ML estimates for known or invented materials.

[ML-r2SCAN with hybrid band edges] Hf0.4Ti0.6O2 gate dielectric on SiGe (remark: a learned potential made the glass; this method failed a lab check): conduction band offset (Ti0.6Hf0.4O2 relative to SiGe) = 0.81 eV
[ML-r2SCAN meta-GGA] germanium(IV) oxide (GeO2) [P3_121], F-for-O substitution (remark: further charges may be stable): donor level (+/0) above Ev = 4.08 eV
[ML-DFT-LDA] LaZn3 [Pm-3m], (211)-oriented surface: electron work function = 3.40 eV
[ML-r2SCAN+rVV10 with HSE06 band edges] orthorhombic Ca3VN3(010) covered by cubic CoSi(111) (remark: this method failed a lab check): electron injection barrier = 0.92 eV
[ML-r2SCAN+rVV10 with HSE06 band edges] Im-3m Nb(111) on P63mc PbI2(0001) [4H polytype] (remark: this method failed a lab check): electron injection barrier = -0.34 eV
[ML-r2SCAN meta-GGA] Ti5HfIn6 [P-42_1m]: shear modulus = 60 GPa
[ML-r2SCAN+rVV10] Cs4Rb2CrO [Pmmm]: ΔHf = -0.39 eV atom⁻¹
[ML-r2SCAN+U] C13H11N3O2 [P-1] (remark: without LO-TO splitting): highest-frequency Γ mode without LO–TO splitting = 3195 1/cm
[ML-r2SCAN meta-GGA] TiRh3Si8 [I-42m], neutral Si monovacancy, silicon chemical potential at its upper limit: E_f = 0.72 eV
[ML-r2SCAN meta-GGA] Y3Ni4As4 [P-43m]: ΔHf = -0.98 eV atom⁻¹
[ML-r2SCAN+rVV10] PrInTeCl2 [Cmc21]: me* = 0.80 mₑ
[ML-HSE06 hybrid DFT] Mg6Ti3C2O7 [P-3m1]: predicted band gap = 0.00 eV
[ML-r2SCAN with HSE06 band edges] BaMg2(PO4)2 [P2_1/c], Al-for-Mg substitution, growth conditions most conducive to defect formation (remark: further charges may be stable): defect formation energy with EF halfway between the VBM and CBM = -0.37 eV
[ML-HSE06 on a learned potential's paths] Zn2TiO4 [P4322], O migration by the vacancy mechanism, charge: -2, path: the easiest: diffusion barrier = 0.83 eV
[ML-r2SCAN meta-GGA] a-Al0.34Ta0.33Ge0.24Sc0.09O1.95 (remark: a learned potential made the glass): predicted Eg (with band tails) = 3.86 eV
[ML-HSE06 hybrid DFT] CsFe2SiS4O [Pc]: high-frequency relative permittivity = 4.36